{"formula": "Mn2SnO6", "sg": "P-31m", "xc": "ML-r2SCAN+U+rVV10", "hole mass [m_e]": 3.2}
{"formula": "melt-quenched amorphous Te0.37Ga0.35As0.15In0.13", "xc": "ML-r2SCAN+rVV10", "remark": "a learned potential made the glass", "density [g/cm³]": 5.6}